Estimates for ideal, clean interfaces

ML-predicted r2SCAN+rVV10 predicts that P6$_3$/mmc Co(0001)/R$\bar{3}$m Bi$_4$Te$_3$(10$\bar{1}$1) (remark: this method failed a lab check: work of separation) has a work of separation of 1.82 J/m².
ML-predicted r2SCAN+rVV10 predicts that Cmcm ZrGe$_2$(021)/I4/mmm KrF$_2$(112) (remark: this method failed a lab check: work of separation) has a work of separation of 2.83 J/m².
ML-predicted r2SCAN+rVV10 predicts that I4/mcm Ta$_2$Si(112)/P$\bar{3}$m1 SrMg$_2$Bi$_2$(10$\bar{1}$1) (remark: this method failed a lab check: work of separation) has a work of separation of 1.76 J/m².
ML-predicted r2SCAN+rVV10 gives C2/m Pt$_3$Si(110)/C2/c LuNbO$_4$(110) (remark: this method failed a lab check: work of separation) a work of separation of 1.38 J/m².